Surrogate-model predictions

At the ML-predicted r²SCAN+rVV10 level, a Pa3̄ PdAs₂ (110)/P6₃/mmc AgAlO₂ (101̄0) stack (remark: this method failed a lab check: work of separation) shows a work of separation of 0.68 J/m².
At the ML-predicted r²SCAN+rVV10 level, C2/m TaSb2(10-1) on Fm-3m ThN(100) shows a work of separation of 1.68 J/m².
At the ML-predicted r²SCAN+rVV10 level, Pnma NiSi(001) on Pm-3n Nb3Ge(100) shows a work of separation of 4.19 J/m².
According to ML-predicted r²SCAN+rVV10, P6/mmm TaB2(0001) on P-4m2 Si3Ge(112) [diamond structure (110)] (remark: this method failed a lab check: work of separation) has a work of separation of 4.09 J/m².
According to ML-predicted r²SCAN+rVV10, a P6₃/mmc MnAs (101̄1)/Fm3̄m Pd (100) stack has a work of separation of 3.19 J/m².
At the ML-predicted r²SCAN+rVV10 level, MoN-terminated MoN (112̄0) covered by NiAl (110) (remark: this method has passed no lab check, and failed one on pairs that react) shows a work of separation of 2.8 J/m².
According to ML-predicted r²SCAN+rVV10, an I4₁/amd WB (001)/Fm3̄m LiCl (100) stack (remark: this method failed a lab check: work of separation) has a work of separation of 0.26 J/m².
According to ML-predicted r²SCAN+rVV10, an Im3̄m Cs (100)/I4/mmm MoSi₂ (001) stack has a work of separation of 0.8 J/m².
At the ML-predicted r²SCAN+rVV10 level, I4/mcm Ta5Si3(101) on Cmcm Fe3Al2Si4(010) shows a work of separation of 4.11 J/m².
According to ML-predicted r²SCAN+rVV10, a Fm3̄m Ca (111)/R3̄m NaYS₂ (101̄1) stack (remark: this method failed a lab check: work of separation) has a work of separation of 0.82 J/m².
At the ML-predicted r²SCAN+rVV10 level, a P3̄m1 Ag₂F (101̄0)/Fm3̄m Co₂MnGa (111) stack shows a work of separation of 2.44 J/m².
At the ML-predicted r²SCAN+rVV10 level, a P4₂/mnm V₈N (110)/Pbcn FeAl₃Si₂ (001) stack shows a work of separation of 4.45 J/m².
At the ML-predicted r²SCAN+rVV10 level, Ni₂Si (100) covered by AgMg (110) (remark: this method has passed no lab check, and failed one on pairs that react) shows a work of separation of 2.51 J/m².
At the ML-predicted r²SCAN+rVV10 level, a P4/mmm FePt (001)/P4/mmm Ba₂Nb₅O₉ (001) stack shows a work of separation of 1.95 J/m².
According to ML-predicted r²SCAN+rVV10, a Pm3̄m RuAl (100)/P6̄2m TaN (101̄0) stack has a work of separation of 5.67 J/m².
At the ML-predicted r²SCAN+rVV10 level, a Fm3̄m ZrC (100)/Fd3̄m ZnAl₂S₄ (100) stack (remark: this method failed a lab check: work of separation) shows a work of separation of 0.61 J/m².